Neural-network predictions:

Within ML-r2SCAN+rVV10 with HSE06 band edges, Pnma GdGaO3(110) on P63/mmc WSe2(0001) (remark: 4f levels left out) is found to have a valence band discontinuity ΔEv (positive if higher in GdGaO3) of -2.38 eV.
InGaSb2(100) (P-4m2) [zincblende (110)]/RbDyO2(10-14) (R-3m), fit 4 was studied in ML-r2SCAN+rVV10 with HSE06 band edges (remark: 4f levels left out), where its valence band discontinuity ΔEv (positive if higher in InGaSb2) equals 2.15 eV.